Predictions of a model fitted to DFT (not simulated directly):

When CoPd2S2 in Ibam is calculated with ML-DFT-r2SCAN, the resistivity times mean free path along worst axis is 27.6 ×10⁻¹⁶ Ω m².

We ran ML-DFT-r2SCAN on Ce6Al2GaIr9 in I-4 and found that its resistivity times mean free path along worst axis is 44.6 ×10⁻¹⁶ Ω m².

When Mg2Zr5ZnSi2 in P4/mbm is calculated with ML-DFT-r2SCAN, the resistivity times mean free path along worst axis is 39.8 ×10⁻¹⁶ Ω m².

When Ca15In4Ga in P4/mmm is calculated with ML-DFT-r2SCAN, the resistivity times mean free path along worst axis is 50 ×10⁻¹⁶ Ω m².

When Y4MgAg4SbAu in Amm2 is calculated with ML-DFT-r2SCAN, the resistivity times mean free path along worst axis is 41.2 ×10⁻¹⁶ Ω m².

We ran ML-DFT-r2SCAN on La6Mn2In5Ga3Pd2 in C2/m and found that its resistivity times mean free path along worst axis is 62 ×10⁻¹⁶ Ω m².

When TaSc12 in I4/mmm is calculated with ML-DFT-r2SCAN, the resistivity times mean free path along worst axis is 38.9 ×10⁻¹⁶ Ω m².

When Ca3Ni3Li in Cmcm is calculated with ML-DFT-r2SCAN, the resistivity times mean free path along worst axis is 34.8 ×10⁻¹⁶ Ω m².

We ran ML-DFT-r2SCAN on UMg7Ge8 in P-1 and found that its resistivity times mean free path along worst axis is 90 ×10⁻¹⁶ Ω m².

When Sr2Ir4AlSi3 in P-4m2 is calculated with ML-DFT-r2SCAN, the resistivity times mean free path along worst axis is 29.7 ×10⁻¹⁶ Ω m².

We ran ML-DFT-r2SCAN on Sr3Co3In in R-3m and found that its resistivity times mean free path along worst axis is 75 ×10⁻¹⁶ Ω m².

We ran ML-DFT-r2SCAN on TiVCuMn in P4mm and found that its resistivity times mean free path along worst axis is 18.9 ×10⁻¹⁶ Ω m².

When Hf8ScNi7Pd13Pt7 in Pmmm is calculated with ML-DFT-r2SCAN, the resistivity times mean free path along worst axis is 42.9 ×10⁻¹⁶ Ω m².

When BaMg2Al in Cmcm is calculated with ML-DFT-r2SCAN, the resistivity times mean free path along worst axis is 31.3 ×10⁻¹⁶ Ω m².

We ran ML-DFT-r2SCAN on Ta2VFe5Ge2 in P4/mbm and found that its resistivity times mean free path along worst axis is 38.7 ×10⁻¹⁶ Ω m².

When Nb2NiPt in Pmmn is calculated with ML-DFT-r2SCAN, the resistivity times mean free path along worst axis is 15.0 ×10⁻¹⁶ Ω m².

When Nb2Ag3Bi4S9 in P21/m is calculated with ML-DFT-r2SCAN, the resistivity times mean free path along worst axis is 283 ×10⁻¹⁶ Ω m².

When SrCa2Sn6Au9O18 in R3m is calculated with ML-DFT-r2SCAN, the resistivity times mean free path along worst axis is 194 ×10⁻¹⁶ Ω m².

When LaTeIn2 in Cmcm is calculated with ML-DFT-r2SCAN, the resistivity times mean free path along worst axis is 52 ×10⁻¹⁶ Ω m².

We ran ML-DFT-r2SCAN on Hf4AgGaC2 in P-6m2 and found that its resistivity times mean free path along worst axis is 50 ×10⁻¹⁶ Ω m².

We ran ML-DFT-r2SCAN on Pd2Ag3Zn3 in Pmmm and found that its resistivity times mean free path along worst axis is 12.8 ×10⁻¹⁶ Ω m².

When Mg3SnB2 in P63/mmc is calculated with ML-DFT-r2SCAN, the resistivity times mean free path along worst axis is 30.2 ×10⁻¹⁶ Ω m².

We ran ML-DFT-r2SCAN on Pd2AuGa2 in P4/mbm and found that its resistivity times mean free path along worst axis is 14.5 ×10⁻¹⁶ Ω m².

We ran ML-DFT-r2SCAN on PbReO4 in Cmcm and found that its resistivity times mean free path along worst axis is 221 ×10⁻¹⁶ Ω m².

We ran ML-DFT-r2SCAN on La4RhCa3 in P4/mmm and found that its resistivity times mean free path along worst axis is 39.8 ×10⁻¹⁶ Ω m².

When InCu11Si3Pd13 in P63/mmc is calculated with ML-DFT-r2SCAN, the resistivity times mean free path along worst axis is 22.4 ×10⁻¹⁶ Ω m².

When Mn16Nb4Zn15Rh5 in R-3m is calculated with ML-DFT-r2SCAN, the resistivity times mean free path along worst axis is 42.0 ×10⁻¹⁶ Ω m².

When LaTm6Pa4 in P-6m2 is calculated with ML-DFT-r2SCAN, the resistivity times mean free path along worst axis is 34.3 ×10⁻¹⁶ Ω m².

When Zr2NbS in R-3m is calculated with ML-DFT-r2SCAN, the resistivity times mean free path along worst axis is 15.6 ×10⁻¹⁶ Ω m².

We ran ML-DFT-r2SCAN on Ti19Al4V3Pt15 in I-4m2 and found that its resistivity times mean free path along worst axis is 74 ×10⁻¹⁶ Ω m².

When ZnCu2Si2 in I4/mmm is calculated with ML-DFT-r2SCAN, the resistivity times mean free path along worst axis is 13.4 ×10⁻¹⁶ Ω m².

We ran ML-DFT-r2SCAN on CaYRh4Ge4 in P4/mmm and found that its resistivity times mean free path along worst axis is 21.3 ×10⁻¹⁶ Ω m².